Rough figures, taken from calculations and perturbed at random

Q: What does approximate DFT-HSE06 give for the Li_Zn–V_O center in OZn (remark: a level of Li_Zn(0) may be missing; Li_Zn probably holds its hole too weakly here)?
A: The association energy (neutral pair from neutral constituents, isolated defects minus complex) is 2.35 eV.

Task: estimate the approximate DFT-HSE06 result for the Fe_Ga–Ge_Ga center in β-Ga2O3.
Answer: association energy (Fe_Ga (q = +1) + Ge_Ga (q = +1) ⇌ (Fe_Ga-Ge_Ga) (q = +2), isolated defects minus complex) -0.21 eV

Task: estimate the approximate DFT-HSE06 result for the B_Al–Ga_Al center in AlN.
Answer: association energy (B_Al (q = +1) + Ga_Al (q = 0) ⇌ (B_Al-Ga_Al) (q = +1), isolated defects minus complex) 0.25 eV

Q: What does approximate DFT-HSE06 give for Sc on Hf's site next to Sc on Hf's site in HfZrO4 [Pc] (an ordered alloy)?
A: The association energy (Sc_Hf (q = 0) + Sc_Hf (q = 0) ⇌ (Sc_Hf-Sc_Hf) (q = 0), isolated defects minus complex) is 1.01 eV.

Task: estimate the approximate DFT-r2SCAN result for Ca migration by the interstitial mechanism in GeO2 [P3121] (α-quartz, charge +2).
Answer: migration barrier along [0 0 1] 0.27 eV

Q: What does approximate DFT-r2SCAN give for Si migration by the interstitial mechanism in YOF [R-3m] (rhombohedral, charge 0) (remark: In r2SCAN a form with the displaced host atom further from the guest, or the host further rearranged, lies up to 0.4 eV below the lowest compact form; In r2SCAN the search met a form with two or more host atoms on other elements' sites, 1.7 eV under the path's top)?
A: The 2D migration barrier in the (0 0 1) plane is 0.82 eV.

Q: What does approximate DFT-r2SCAN give for diffusion of interstitial hafnium in rhombohedral AlLaO3 (4+ charge state) (remark: In r2SCAN a form with the displaced host atom further from the guest, or the host further rearranged, lies up to 0.5 eV below the lowest compact form)?
A: The migration barrier for 3D percolation is 3.55 eV.

Task: estimate the approximate DFT-HSE06 result for the S_Ge–S_Ge center in Ge.
Answer: association energy (E_F at the VBM, isolated defects minus complex) 1.46 eV

Task: estimate the approximate DFT-HSE06 result for Mg on Zr's site next to N on O's site in monoclinic ZrO2 [P21/c].
Answer: (2+/+) thermodynamic transition level above the valence band edge 2.67 eV

Q: What does approximate DFT-HSE06 give for Mo migration by the interstitial mechanism in BAs [F-43m] (zinc-blende, charge +1, unpaired electrons: 1) (remark: If the spin changes on the way, to 3 unpaired electrons, the barrier in r2SCAN could be as low as 3.10 eV; If the spin changes on the way, to 3 unpaired electrons, the barrier in HSE06 could be as low as 3.05 eV)?
A: The migration barrier for 3D percolation is 3.41 eV.

Q: What does approximate DFT-HSE06 give for interstitial N next to interstitial N in monoclinic HfO2 [P21/c] (remark: N_i can rearrange into a lower defect)?
A: The association energy (N_i (q = 0) + N_i (q = 0) ⇌ (N_i-N_i) (q = 0), isolated defects minus complex) is 3.06 eV.

Q: What does approximate DFT-r2SCAN give for diffusion of interstitial copper in rutile O2Sn (1+ charge state)?
A: The migration barrier along [0 0 1] is 0.11 eV.

Task: estimate the approximate DFT-HSE06 result for the Si_La–V_O center in hexagonal La2O3 [No. 164].
Answer: association energy (neutral pair from neutral constituents, isolated defects minus complex) 0.12 eV

Task: estimate the approximate DFT-r2SCAN result for diffusion of interstitial platinum in wurtzite BeO (2+ charge state).
Answer: migration barrier for 3D percolation 1.21 eV

Task: estimate the approximate DFT-HSE06 result for As on Si's site next to interstitial C in diamond cubic Si [Fd-3m].
Answer: (0/−) thermodynamic transition level above the valence band edge 0.64 eV

Task: estimate the approximate DFT-r2SCAN result for P migration by the interstitial mechanism in Al2O3 [C2/m] (θ-phase, charge -1) (remark: The lowest form's or the saddle's largest moves, in the smaller cell and then in HSE06, add up to over 0.8 Å, so HSE06's value is less sure).
Answer: migration barrier along [0 1 0] 0.13 eV

Q: What does approximate DFT-HSE06 give for the C_Si–F_C center in 4H-CSi?
A: The (3+/2+) thermodynamic transition level above the valence band edge is 1.48 eV.

Q: What does approximate DFT-HSE06 give for a H_i center in N2OSi2 [No. 36]?
A: The (+/−) thermodynamic transition level above the valence band edge is 4.42 eV.

Task: estimate the approximate DFT-HSE06 result for Br migration by the interstitial mechanism in MoS2 [P63/mmc] (bulk 2H, charge -1) (remark: r2SCAN's barrier changed by -0.31 eV from the smaller supercell to the larger, so it may not be converged in the cell's size).
Answer: 2D migration barrier in the (0 0 1) plane 0.6 eV

Task: estimate the approximate DFT-HSE06 result for Be on C's site next to Mg on C's site in C [Fd-3m].
Answer: association energy (E_F at the CBM, isolated defects minus complex) -1.16 eV

Q: What does approximate DFT-HSE06 give for the B_Si–Zr_Si center in low quartz (O2Si)?
A: The (0/−) thermodynamic transition level below the conduction band edge is 5.71 eV.

Q: What does approximate DFT-HSE06 give for Al on Ga's site next to Hf on In's site in InGaZnO4 [P2/m] (an ordered alloy)?
A: The association energy (neutral pair from neutral constituents, isolated defects minus complex) is -0.03 eV.

Q: What does approximate DFT-HSE06 give for a Ti_Mg center in MgO?
A: The (+/0) thermodynamic transition level above the valence band edge is 4.94 eV.

Q: What does approximate DFT-HSE06 give for diffusion of interstitial gallium in β-N4Si3 (1+ charge state)?
A: The migration barrier along [0 0 1] is 0.29 eV.

Q: What does approximate DFT-r2SCAN give for diffusion of interstitial tin in TeZn (2+ charge state)?
A: The migration barrier for 3D percolation is 1.21 eV.

Task: estimate the approximate DFT-HSE06 result for F on O's site in HfSiO4 [I41/amd] (remark: the host may rearrange around F_O(-1)).
Answer: (+/−) thermodynamic transition level above the valence band edge 5.5 eV

Q: What does approximate DFT-HSE06 give for the V_Se–V_Se center in 2H-Se2W [No. 194] (remark: at or just beyond a band edge in HSE06)?
A: The (−/2−) thermodynamic transition level above the valence band edge is 1.34 eV.

Task: estimate the approximate DFT-r2SCAN result for Cu migration by the interstitial mechanism in GaAs [F-43m] (zinc-blende, charge +1).
Answer: migration barrier for 3D percolation 0.47 eV

Q: What does approximate DFT-r2SCAN give for Ru migration by the vacancy mechanism in Ag [Fm-3m] (fcc, on Ag's site, paired with a vacancy of Ag)?
A: The migration barrier for 3D percolation is 0.94 eV.

Task: estimate the approximate DFT-HSE06 result for the Ga_In–Ge_In center in bixbyite In2O3.
Answer: association energy (Ga_In (q = 0) + Ge_In (q = +1) ⇌ (Ga_In-Ge_In) (q = +1), isolated defects minus complex) -0.33 eV

Task: estimate the approximate DFT-HSE06 result for diffusion of interstitial platinum in bixbyite O3Sc2 (neutral charge state).
Answer: migration barrier for 3D percolation 1.05 eV

Task: estimate the approximate DFT-r2SCAN result for diffusion of interstitial phosphorus in AlAs (1- charge state).
Answer: migration barrier for 3D percolation 1.18 eV